Surrogate-model predictions for known or invented materials.

## non-crystalline silicon yttrium tantalum oxynitride (Y/(Si+Y+Ta) = 0.35, Ta/(Si+Y+Ta) = 0.09, N/(N+O) = 0.4)
an ML model of a learned potential results
mass density: 4.33 g/cm³

## Li₄AlPt₃S₈ [#8]
ML-r2SCAN results
mh*: 2.03 m0